Surrogate-model predictions

film of LaPb3(100) (Pm-3m) on W2B(001) (I4/mcm)
functional: ML-r²SCAN+rVV10
work of separation W_sep: 2.6 J m⁻²

film of Ti2O(10-10) (P-3m1) on Ir(111) (Fm-3m)
functional: ML-r²SCAN+rVV10
work of separation W_sep: 6.2 J m⁻²

film of PdCu3(111) (Pm-3m) on ZnTe(111)A (F-43m)
functional: ML-r²SCAN+rVV10
remark: this method failed a lab check: work of separation
work of separation W_sep: 1.2 J m⁻²

Fm-3m Ni(111) on F-43m ZnTe(110)
functional: ML-r²SCAN+rVV10
remark: this method failed a lab check: work of separation
work of separation W_sep: 1.6 J m⁻²